Surrogate-model predictions

Pnma Ca$_{3}$SiO (100)/C2/m MgV$_{2}$O$_{6}$ (001) interface
functional: ML-estimated r2SCAN+rVV10
work of separation: 1.91 J/m²

Cmc2$_{1}$ MoP$_{2}$ (010)/P2$_{1}$2$_{1}$2$_{1}$ BaGeO$_{3}$ (001) interface
functional: ML-estimated r2SCAN+rVV10
remark: this method failed a lab check: work of separation
work of separation: 0.33 J/m²

P63mc ZnO(10-10) on P42/mnm ZnF2(110)
functional: ML-estimated r2SCAN+rVV10
work of separation: 0.92 J/m²

Pm-3m SrMnO3(100) on Fm-3m NaCl(100)
functional: ML-estimated r2SCAN+rVV10
work of separation: 1.06 J/m²

C2/c Nb$_{2}$O$_{5}$ (100)/Pnma PbBr$_{2}$ (001) interface
functional: ML-estimated r2SCAN+rVV10
work of separation: 0.38 J/m²

I4/mmm In(001) on P63mc GaN(0001)A
functional: ML-estimated r2SCAN+rVV10
remark: this method failed a lab check: work of separation
work of separation: 2.15 J/m²

P2$_{1}$/c Ag$_{2}$SiS$_{3}$ (001)/I4/mmm Sr$_{4}$As$_{2}$O (001) interface
functional: ML-estimated r2SCAN+rVV10
work of separation: 0.92 J/m²

P-6m2 MoP(0001) on R-3m NaInSe2(10-14)
functional: ML-estimated r2SCAN+rVV10
remark: this method failed a lab check: work of separation
work of separation: 2.5 J/m²

P6$_{3}$/mmc V$_{2}$AlC (0001)/P4/nmm Ta$_{2}$Se (001) interface
functional: ML-estimated r2SCAN+rVV10
work of separation: 2.18 J/m²

F$\bar{4}$3m LiAlGe (110)/R$\bar{3}$m RbHoSe$_{2}$ (10$\bar{1}$4) interface
functional: ML-estimated r2SCAN+rVV10
work of separation: 0.71 J/m²

Fm$\bar{3}$m Cu (111)/P4/mmm TiAl (001) interface
functional: ML-estimated r2SCAN+rVV10
work of separation: 4.06 J/m²

F$\bar{4}$3m ZnTe (110)/Fm$\bar{3}$m CeO$_{2}$ (110) interface
functional: ML-estimated r2SCAN+rVV10
work of separation: 0.45 J/m²

P4/nmm SrTiN$_{2}$ (001)/R$\bar{3}$m NaInS$_{2}$ (10$\bar{1}$4) interface
functional: ML-estimated r2SCAN+rVV10
work of separation: 1.08 J/m²

R-3m PtCoO2(0001) on R-3 BiI3(0001)
functional: ML-estimated r2SCAN+rVV10
remark: this method failed a lab check: work of separation
work of separation: 1.68 J/m²

Pm-3m PdCu3(111) on P63/mmc Sr(10-11)
functional: ML-estimated r2SCAN+rVV10
work of separation: 2.21 J/m²

Fd$\bar{3}$m LaRu$_{2}$ (100)/Fm$\bar{3}$m Yb (100) interface
functional: ML-estimated r2SCAN+rVV10
work of separation: 2.4 J/m²